Surrogate-model predictions

When the first-neighbour pair formed by the Nb_C substitutional defect and a single S atom replacing Si in 4H-SiC is calculated with surrogate HSE06 (remark: shallow levels aren't counted), the transition level above valence band (+1/0) is 2.41 eV. When Cl migration by the vacancy mechanism in In2O3 (space group Ia-3) (bixbyite, on O's site, paired with a vacancy of O, charge +1) is calculated with surrogate HSE06, the long-range migration barrier is 2.78 eV. We ran ML-HSE06 on the first-neighbour pair formed by the Si_Ge substitutional defect and substitutional Ti on the Ge site in diamond-cubic Ge (space group Fd-3m) and found that its binding energy, neutral complex from neutral partners is -0.01 eV. When the Fe_Hf-W_Hf pair in monoclinic HfO2 (space group P21/c) is calculated with ML-HSE06 (remark: shallow levels aren't counted), the location of ε(+2/+1) above the valence band edge is 0.68 eV. We ran ML-r2SCAN on the -2 state of S interstitial in ZrSiO4 (space group I41/amd) (zircon-type) and found that its rate-limiting migration barrier is 0.38 eV. We ran ML-estimated HSE06 on the F_i-K_i pair in diamond cubic Si (space group Fd-3m) and found that its energy lowering upon pairing, F_i(-1) + K_i(+1) → F_i–K_i(0) is 0.86 eV. When migration of interstitial Pd in Al2O3 (space group C2/m) (θ-phase, charge +1) is calculated with estimated r2SCAN, the migration energy is 0.39 eV. We ran ML-estimated r2SCAN on Ru migration by the interstitial mechanism in ZrO2 (space group P21/c) (monoclinic, charge +3) and found that its migration barrier is 3.21 eV. When the Ca_Mg-O_Mg pair in rock-salt MgO is calculated with ML-HSE06, the binding energy of the complex formed via Ca_Mg(0) + O_Mg(+1) → Ca_Mg–O_Mg(+1) is 0.59 eV. We ran estimated HSE06 on a complex of a nitrogen atom occupying a sulfur site and a molybdenum vacancy in bulk 2H-MoS2 and found that its Fermi-level-dependent binding energy at mid-gap is 0.05 eV. When the Li-on-Be substitution and Ti at a site normally held by Be side by side in wurtzite BeO (space group P63mc) is calculated with ML-HSE06 (remark: shallow levels aren't counted), the 0/-1 level relative to the VBM is 6.09 eV. When the nearest-neighbour configuration of the O interstitial and substitutional Al on the Si site in β-Si3N4 (space group P63/m) is calculated with ML-HSE06 (remark: shallow levels aren't counted), the 0/-1 ionization level above the VBM is 0.95 eV. We ran surrogate HSE06 on a nearest-neighbor pair of a sodium interstitial and the oxygen vacancy in α-quartz SiO2 (remark: shallow levels aren't counted) and found that its thermodynamic +3/+1 level above the valence band is 1.65 eV. We ran estimated HSE06 on the nearest-neighbour configuration of substitutional Cu on the Hf site and substitutional Ti on the Hf site in HfZrO4 (space group Pc) (an ordered alloy) (remark: shallow levels aren't counted) and found that its ε(+1/0) above the valence band maximum is 0.64 eV. When the Ge_Ce-O_Ce pair in ceria (CeO2) is calculated with ML-HSE06 (remark: shallow levels aren't counted), the transition level above valence band (0/-2) is 2.58 eV. We ran surrogate HSE06 on Re in place of one Zn atom paired with a Ga interstitial in InGaZnO4 (space group P2/m) (an ordered alloy) (remark: shallow levels aren't counted) and found that its (+2/+1) level measured from the valence band maximum is 2.6 eV.